Values estimated by a neural network for known or invented materials:

ML-r²SCAN predicts that La2CdO4(010) in Pmmn, No. 59 (from the bulk band edges) has an ionization potential (IP) of 4.96 eV.

ML-r²SCAN predicts that Lu5Sn3 in P63/mcm has a formation energy from the elements of -0.77 eV atom⁻¹.

ML-r2SCAN+rVV10 with HSE06 band edges gives a CuPd(110) coating on lithium niobate-structured LiTaO3(11−20) an Ec − EF at the interface of 1.70 eV.

ML-r2SCAN, from the Fermi surface predicts that Y4C5Cl2 in C2/m, No. 12 has an average plasma frequency of 2.87 eV.

ML-r2SCAN+rVV10 gives amorphous Hf64Ti23Y13 oxide (remark: a learned potential made the glass) a formation energy of -3.68 eV atom⁻¹.

ML-r²SCAN gives the Co(Se) alloy at 900 K a free energy of solute segregation to grain boundaries of -0.76 eV.

ML-HSE predicts that TaPtNi2 in P4/mmm, No. 123 has a predicted energy gap of 0.00 eV.

ML-r²SCAN gives RhPt3Ba2O12 in R-3m, No. 166 a bulk modulus B of 122 GPa.

ML-r2SCAN with hybrid band edges gives the Ti0.6Er0.4S1.8/GaN heterojunction (remark: a learned potential made the glass; this method failed a lab check; 4f levels left out) an electron tunneling barrier of 0.61 eV.

ML-r²SCAN predicts that Hf7CaO15 in P-1, No. 2 has a r2SCAN-calculated ε_inf of 4.32.

ML-r2SCAN+rVV10 gives amorphous In41Sb39Sn20 oxide (remark: a learned potential made the glass) a mass per unit volume of 6.46 g/cm3.

ML-r²SCAN gives Tc4Os3Al in C2/m a Drude plasma energy ħΩ_p of 4.88 eV.

ML-r²SCAN predicts that LiAg2PTe4 in P-1, No. 2 has an electronic dielectric constant of 10.2.

ML-HSE gives ZrCaGeO5 in C2/c, No. 15 a predicted energy gap of 5.66 eV.

ML-HSE predicts that KMnS2 in P-1 has an electronic dielectric constant of 5.10.

ML-r²SCAN gives a neutral oxygen-site vacancy in MgPbO3 in C2/c, No. 15 (O-rich growth conditions) a formation energy of 1.78 eV.

ML-r²SCAN gives the (010) surface of Mg3V4Co6As2O24 in Cm an ionization potential (IP) of 5.51 eV.

ML-r²SCAN gives an Y5Sn3 contact to GaN(10-10) an interface energy per unit area of 0.04 J/m^2.

ML-r²SCAN gives In4V3Al2Mg3Sr4Sb4 in P-4m2, No. 115 a formation energy from the elements of -0.52 eV atom⁻¹.

ML-r2SCAN+rVV10 gives PdRb2ICl3 in Amm2, No. 38 a predicted energy gap of 1.26 eV.

ML-r²SCAN gives Fe4MgLa5 in C2/m, No. 12 a formation energy from the elements of 0.18 eV atom⁻¹.

ML-r²SCAN gives a neutral N vacancy in MgZn9Mo18Ir2N6 in R32 (N-rich) a formation energy of 1.54 eV.

ML-HSE predicts that Na2NpS3 in C2/m has a predicted energy gap of 2.61 eV.

ML-r2SCAN+rVV10 with HSE06 band edges gives Sr vacancy in BaSr4Si2Se4 in Aea2 (in the growth that favours it most) (remark: further charges may be stable) a defect formation energy E^f for a mid-gap Fermi level of 1.96 eV.